Machine-learning estimates, not calculations

CoPt(100) grown on Ti$_2$AlC(0001) | surrogate r2SCAN+rVV10 | work per unit area to separate the interface into two free surfaces: 5.24 J/m^2
Th(111) grown on cubic TaN(100) | surrogate r2SCAN+rVV10 | work per unit area to separate the interface into two free surfaces: 2.57 J/m^2
Si(111) grown on SrGa$_2$Te$_4$(110) | surrogate r2SCAN+rVV10 | work per unit area to separate the interface into two free surfaces: 1.55 J/m^2
P63/mmc Ru(10-10) on I4/mcm Ta2Ni(110) | surrogate r2SCAN+rVV10 | work per unit area to separate the interface into two free surfaces: 6.67 J/m^2
Ce(001) on Pd2Si(0001) (Fe2P structure) | surrogate r2SCAN+rVV10 (remark: this method has passed no lab check, and failed one on pairs that react) | reversible work per unit area to separate the interface into two free surfaces: 3.25 J/m^2
TaMoN(001) grown on Pd$_2$Ge(10$\bar{1}$0) | surrogate r2SCAN+rVV10 | work per unit area to separate the interface into two free surfaces: 2.09 J/m^2
YSe(100) grown on Li(110) | surrogate r2SCAN+rVV10 | work per unit area to separate the interface into two free surfaces: 0.72 J/m^2
Cu(110) grown on cubic ZnS(111)B | surrogate r2SCAN+rVV10 (remark: this method failed a lab check: work of separation) | work per unit area to separate the interface into two free surfaces: 1.62 J/m^2
ZrW$_2$(111) grown on NbSi$_2$(10$\bar{1}$0) | surrogate r2SCAN+rVV10 | work per unit area to separate the interface into two free surfaces: 5.04 J/m^2
Fm-3m Al(100) on Pnnm InS(010) | surrogate r2SCAN+rVV10 (remark: this method failed a lab check: work of separation) | work per unit area to separate the interface into two free surfaces: 1.12 J/m^2
Xe(111) grown on CdP$_2$(100) | surrogate r2SCAN+rVV10 | work per unit area to separate the interface into two free surfaces: 0.17 J/m^2
Pt$_2$Te$_3$(0001) grown on RbTmO$_2$(0001) | surrogate r2SCAN+rVV10 (remark: this method failed a lab check: work of separation) | work per unit area to separate the interface into two free surfaces: 0.29 J/m^2